Surrogate-model predictions

Task: estimate the ML-estimated r2SCAN+rVV10 result for a LiGa(100) [Fd-3m]/zinc ferrite (100) [Fd-3m] junction (remark: this method failed a lab check: work of separation).
Answer: interface separation energy 2.48 J m⁻²

Task: estimate the ML-estimated r2SCAN+rVV10 result for a niobium diselenide (0001) [P6_3/mmc]/LiRhO2(10-14) [R-3m] junction (remark: this method failed a lab check: work of separation).
Answer: interface separation energy 1.12 J m⁻²

Task: estimate the ML-estimated r2SCAN+rVV10 result for P-3m1 SrZn2P2(10-11) on F-43m CdTe(110).
Answer: interface separation energy 0.32 J m⁻²

Task: estimate the ML-estimated r2SCAN+rVV10 result for the titanium nitride (001)/sodium oxide (110) (antifluorite structure) interface (remark: this method failed a lab check: a work of adhesion's change between two substrates).
Answer: work of interfacial separation per unit area 1.14 J m⁻²

Task: estimate the ML-estimated r2SCAN+rVV10 result for a niobium-tin(100) [Pm-3n]/ScRh3(100) [Pm-3m] junction.
Answer: interface separation energy 5.35 J m⁻²

Q: What does ML-estimated r2SCAN+rVV10 give for a vanadium phosphide (10-10) [P6_3/mmc]/TbZn(100) [Pm-3m] junction?
A: The interface separation energy is 2.95 J m⁻².

Task: estimate the ML-estimated r2SCAN+rVV10 result for I4/mcm TiSb2(101) on Fm-3m CeO2(111) (remark: this method failed a lab check: work of separation).
Answer: interface separation energy 1.57 J m⁻²

Task: estimate the ML-estimated r2SCAN+rVV10 result for Ti(0001) on N-ended Ti3AlN(001) (antiperovskite structure) (remark: this method has passed no lab check, and failed one on pairs that react).
Answer: work of interfacial separation per unit area 3.83 J m⁻²

Q: What does ML-estimated r2SCAN+rVV10 give for an YAg(100) [Pm-3m]/thorium diselenide (101) [Pnma] junction (remark: this method failed a lab check: work of separation)?
A: The interface separation energy is 1.67 J m⁻².

Task: estimate the ML-estimated r2SCAN+rVV10 result for an iridium monosilicide (010) [Pnma]/tantalum diboride (0001) [P6/mmm] junction.
Answer: interface separation energy 4.94 J m⁻²

Task: estimate the ML-estimated r2SCAN+rVV10 result for a molybdenum monocarbide (10-10) [P-6m2]/SrCuAs(10-12) [P6_3/mmc] junction (remark: this method failed a lab check: work of separation).
Answer: interface separation energy 2.26 J m⁻²

Task: estimate the ML-estimated r2SCAN+rVV10 result for a LiGa(111) [Fd-3m]/NbRh3(110) [Pm-3m] junction.
Answer: interface separation energy 3.35 J m⁻²

Task: estimate the ML-estimated r2SCAN+rVV10 result for a copper germanide (100) [Pmmn]/TcP3(100) [Pnma] junction (remark: this method failed a lab check: work of separation).
Answer: interface separation energy 2.14 J m⁻²

Q: What does ML-estimated r2SCAN+rVV10 give for I-42d CuGaSe2(110) on Immm Sr2PdO3(001)?
A: The interface separation energy is 0.57 J m⁻².

Task: estimate the ML-estimated r2SCAN+rVV10 result for I4/mcm W5Si3(110) on Fm-3m Ag(100).
Answer: interface separation energy 2.66 J m⁻²

Q: What does ML-estimated r2SCAN+rVV10 give for a niobium-germanium(100) [Pm-3n]/VRh3(110) [Pm-3m] junction?
A: The interface separation energy is 5.41 J m⁻².

Task: estimate the ML-estimated r2SCAN+rVV10 result for Pm-3m FeCo(110) on Pnma P2O5(100) (remark: this method failed a lab check: work of separation).
Answer: interface separation energy 0.55 J m⁻²

Task: estimate the ML-estimated r2SCAN+rVV10 result for F-43m SiGe(110) on Fm-3m BaF2(111).
Answer: interface separation energy 0.65 J m⁻²

Task: estimate the ML-estimated r2SCAN+rVV10 result for Pm-3m LaPd3(111) on P4/nmm BaHCl(001) (remark: this method failed a lab check: work of separation).
Answer: interface separation energy 0.56 J m⁻²

Q: What does ML-estimated r2SCAN+rVV10 give for a LaRu2(111) [Fd-3m]/PdGa(110) [P2_13] junction?
A: The interface separation energy is 3 J m⁻².

Q: What does ML-estimated r2SCAN+rVV10 give for a tantalum dioxide (100) [P4_2/mnm]/rubidium iodide (110) [Fm-3m] junction (remark: this method failed a lab check: work of separation)?
A: The interface separation energy is 0.47 J m⁻².

Task: estimate the ML-estimated r2SCAN+rVV10 result for a digallium pentatelluride (101) [I4/m]/lanthanum oxysulfide (01-11) [P-3m1] junction.
Answer: interface separation energy 0.36 J m⁻²

Q: What does ML-estimated r2SCAN+rVV10 give for Pm-3m NdHg(110) on Pm-3m RuAl(111)?
A: The interface separation energy is 3.67 J m⁻².

Task: estimate the ML-estimated r2SCAN+rVV10 result for a tin(101) [I4_1/amd]/iridium oxide (101) [P4_2/mnm] junction.
Answer: interface separation energy 2.52 J m⁻²